Neural-network predictions for known or invented materials:

formula	space group	system	functional	remark	result
Cmc21 Gd3GaO6(110) on F-43m VFeSb(110)	-	-	ML-r²SCAN+rVV10	this method failed a lab check	interface separation energy 1.5 J/m2
PdInTiTe3	P2_1/m	-	ML-r²SCAN+rVV10	-	formation enthalpy -0.5 eV/atom
PdAsS	Pmn2_1	-	ML-r²SCAN	-	shear elastic modulus 33 GPa
MgCdTe2	I-42d	substitutional In on the Cd site (InCd)	ML-DD-RSH-CAM	further charges may be stable	donor level (+/0) above Ev 2.5 eV
CuRh2Ge4	C2/m	-	ML-r²SCAN	-	Drude plasma frequency 4.4 eV
Ba5SnBi2	Pnma	-	ML-r²SCAN+rVV10	-	hole eff. mass 1.4 m_0
Ag2MgAlSe4	I-4	-	ML-r²SCAN	-	Drude plasma frequency 1.8 eV
Ag2AlF6	Pnnm	-	ML-r²SCAN	-	estimated band-gap energy 0.0 eV
cubic SnF3(100)/cubic Cu2O(110), fit 2	-	-	ML-r²SCAN+rVV10 with HSE06 band edges	-	valence-band offset (SnF3 minus Cu2O) -2.2 eV
CsZn2GaTe4	Pnma	temperature: 300	ML-r²SCAN+rVV10	-	directionally averaged lattice thermal conductivity κl at room temperature for a monoisotopic composition (Peierls–Boltzmann equation, r2SCAN) 0.7 W/(m K)
LiRuRh2	Fm-3m	neutral Li vacancy (VLi), Li-rich growth conditions	ML-r²SCAN	-	E_f 1.8 eV
Si2Ag	I4/mmm	Ag_Si + Si_Ag antisite pair, charge: 0	ML-r²SCAN	-	formation energy of a pair of neighbouring anti-site defects 1.1 eV